Estimates, from a fitted model

ML-estimated zero-frequency dielectric constant
La$_{1.2}$Y$_{0.8}$O$_3$: 21.1
cubic Ca$_{0.17}$Ho$_{0.055}$F$_{2.83}$ (space group #225): 3.40
Co2.85Ni0.15O4: 11.4
Gd$_2$MnZnO$_6$: 20.5
Ca$_3$LaNb$_3$Se$_{12}$: 23.0
LaSbO$_4$: 15.2
NdV$_{0.97}$As$_{0.03}$O$_4$: 11.8
La$_2$Zr$_2$GeO$_9$: 20.7